| formula | symmetry | case | theory | result |
|---|---|---|---|---|
| CuGaHgMgS4 | I-4 | temperature: 300 | ML-DFT (r2SCAN) | Tr(κL)/3 of the isotopically pure material at room temperature (BTE, r2SCAN functional) 2.13 W/(m·K) |
| BeAlBTe4 | I-4 | temperature: 300 | ML-r2SCAN+rVV10 | Tr(κL)/3 of the isotopically pure material at room temperature (BTE, r2SCAN functional) 13.7 W/(m·K) |
| NaO6Pb2Pu | Cm | at 300 K | ML-DFT (r2SCAN) | monoisotopic lattice thermal conductivity 1.42 W/(m·K) |
| BeCdSn2As4 | I-4 | - | ML-DFT (r2SCAN) | Tr(κL)/3 of the isotopically pure material at room temperature (BTE, r2SCAN functional) 12.1 W/(m·K) |
| NiTe2O6F2 | P-3 | at 300 K | ML-r2SCAN+U+rVV10 | monoisotopic lattice thermal conductivity 7.3 W/(m·K) |
| LiNaS4Y2 | Imma | at 300 K | ML-DFT (r2SCAN) | monoisotopic lattice thermal conductivity 2.87 W/(m·K) |
| CaSSrTe | R3m | at 300 K | ML-r2SCAN+rVV10 | monoisotopic lattice thermal conductivity 4.9 W/(m·K) |
| BaCoNb2O8 | P-3 | at 300 K | ML-r2SCAN+U | monoisotopic lattice thermal conductivity 2.26 W/(m·K) |
| Cs3Rb2KAs2 | P3m1 | at 300 K | ML-r2SCAN+rVV10 | monoisotopic lattice thermal conductivity 0.40 W/(m·K) |
| AsLaO4 | P2_1/c | at 300 K | ML-DFT (r2SCAN) | monoisotopic lattice thermal conductivity 2.76 W/(m·K) |
| MgNO6Ta | P-31c | at 300 K | ML-DFT (r2SCAN) | monoisotopic lattice thermal conductivity 4.4 W/(m·K) |
| Sc2WO6 | P2/c | temperature: 300 | ML-DFT (r2SCAN) | Tr(κL)/3 of the isotopically pure material at room temperature (BTE, r2SCAN functional) 6.2 W/(m·K) |
| MgTaO3 | R32 | at 300 K | ML-DFT (r2SCAN) | monoisotopic lattice thermal conductivity 9.1 W/(m·K) |
| GaSbSe2Te | I222 | - | ML-r2SCAN+rVV10 | Tr(κL)/3 of the isotopically pure material at room temperature (BTE, r2SCAN functional) 1.39 W/(m·K) |
| P2S8Zn3 | P-4n2 | - | ML-r2SCAN+rVV10 | Tr(κL)/3 of the isotopically pure material at room temperature (BTE, r2SCAN functional) 4.8 W/(m·K) |
| CaNpO6Sc | P-31c | - | ML-DFT (r2SCAN) | Tr(κL)/3 of the isotopically pure material at room temperature (BTE, r2SCAN functional) 4.7 W/(m·K) |